Values estimated by a neural network for materials that may not exist (not simulated directly).

Task: estimate the ML-r2SCAN+rVV10 and r2SCAN result for tetragonal scandium yttrium selenide ScYSe<sub>3</sub> (P-4m2).
Answer: electron polaron coupling constant α 1.30

Task: estimate the ML-r2SCAN result for triclinic Sb<sub>6</sub>H<sub>6</sub>Pt<sub>3</sub>C<sub>5</sub>O<sub>22</sub> (P1).
Answer: electron polaron coupling constant α 5.7

Q: What does ML-r2SCAN+rVV10 and r2SCAN give for monoclinic Te<sub>2</sub>S (P2<sub>1</sub>)?
A: The electron polaron coupling constant α is 0.40.

Task: estimate the ML-r2SCAN result for Li2SeO3 (P21/c).
Answer: electron polaron coupling constant α 3.8

Q: What does ML-r2SCAN give for tetragonal barium gold scandium oxide Ba<sub>2</sub>AuScO<sub>4</sub> (P4/mmm)?
A: The electron polaron coupling constant α is 3.07.

Q: What does ML-r2SCAN+U+rVV10 and r2SCAN+U give for monoclinic LaNd<sub>3</sub>Zn<sub>2</sub>Ir<sub>2</sub>O<sub>12</sub> (P2<sub>1</sub>/c)?
A: The electron polaron coupling constant α is 2.94.

Q: What does ML-r2SCAN give for tetragonal barium gold fluoride BaAu<sub>2</sub>F<sub>8</sub> (I422)?
A: The electron polaron coupling constant α is 10.0.

Q: What does ML-r2SCAN give for NdOI (P4/nmm)?
A: The electron polaron coupling constant α is 3.49.

Q: What does ML-r2SCAN give for hexagonal mercury cadmium fluoride Hg<sub>4</sub>Cd<sub>3</sub>F<sub>14</sub> (P-62m)?
A: The electron polaron coupling constant α is 2.81.

Q: What does ML-r2SCAN give for monoclinic KBa(NH<sub>2</sub>)<sub>3</sub> (P2<sub>1</sub>/c)?
A: The electron polaron coupling constant α is 3.49.

Q: What does ML-r2SCAN give for tetragonal Sc<sub>2</sub>Si<sub>8</sub>O<sub>19</sub> (P-4m2)?
A: The electron polaron coupling constant α is 5.6.

Q: What does ML-r2SCAN+rVV10 and r2SCAN give for NaB7PO2N7F2 (P-1)?
A: The electron polaron coupling constant α is 2.27.

Task: estimate the ML-r2SCAN+rVV10 and r2SCAN result for rhombohedral thallium samarium selenide TlSmSe<sub>2</sub> (R-3m).
Answer: electron polaron coupling constant α 2.23

Q: What does ML-r2SCAN give for monoclinic NbAsO<sub>5</sub> (C2/c)?
A: The electron polaron coupling constant α is 2.42.

Q: What does ML-r2SCAN give for hexagonal zinc bismuth gallium oxide Zn<sub>4</sub>BiGaO<sub>7</sub> (P6<sub>3</sub>/mmc)?
A: The electron polaron coupling constant α is 1.53.

Task: estimate the ML-r2SCAN result for Nb12MoO33 (C2).
Answer: electron polaron coupling constant α 2.51